According to ML-r2SCAN, Ho3 Nd5 O12 (I-43m) has a vibrational free energy (600 K) of -82 meV/atom.